Estimated by a model fitted to DFT

Q: What does ML-estimated r2SCAN+rVV10 give for Pm-3m TmAu(111) on Fm-3m Cs2TeBr6(111) (remark: this method failed a lab check: work of separation)?
A: The separation work is 1.61 J/m².

Task: estimate the ML-estimated r2SCAN+rVV10 result for R-3m Bi3Se4(0001) on Pm-3n Nb3Te(100).
Answer: separation work 2.61 J/m²

Q: What does ML-estimated r2SCAN+rVV10 give for P-3m1 Pr2O3(0001) on Pnma YF3(101)?
A: The separation work is 1.17 J/m².

Q: What does ML-estimated r2SCAN+rVV10 give for P6/mmm SrPd5(0001) on P63/mmc MoS2(0001) (remark: this method failed a lab check: work of separation)?
A: The separation work is 1.59 J/m².

Task: estimate the ML-estimated r2SCAN+rVV10 result for a Fddd titanium disilicide (010)/Pm-3m ruthenium aluminide (111) junction.
Answer: separation work 5.17 J/m²

Task: estimate the ML-estimated r2SCAN+rVV10 result for a Pbca palladium disulfide (001)/Cmc2_1 strontium bismuth tantalate (100) junction.
Answer: separation work 0.4 J/m²

Task: estimate the ML-estimated r2SCAN+rVV10 result for Cmcm CaSO4(010) on P43212 Y2Ge2O7(001).
Answer: separation work 1.03 J/m²

Q: What does ML-estimated r2SCAN+rVV10 give for I4/mmm NbGa3(101) on P42/mmc PtS(112) (remark: this method failed a lab check: work of separation)?
A: The separation work is 2.53 J/m².